Estimated by a model fitted to DFT

estimated HSE06 run on 4H-SiC, Li on C's site next to interstitial N (remark: shallow levels aren't counted) finished: +1/0 level, VBM-referenced = 1.12 eV
estimated HSE06 run on alpha-BeO, Ga in place of one Be atom paired with a Be vacancy finished: energy released by the reaction Ga_Be(+1) + v_Be(0) → Ga_Be–v_Be(+1) = 0.46 eV
ML-r2SCAN run on SnO2 (space group P42/mnm), interstitial Si [+2], rutile finished: migration barrier = 1.13 eV
ML-predicted HSE06 run on α-quartz SiO2, gallium atom occupying a silicon site paired with substitutional tin on the silicon sublattice (remark: shallow levels aren't counted) finished: transition level above valence band (0/-1) = 1.58 eV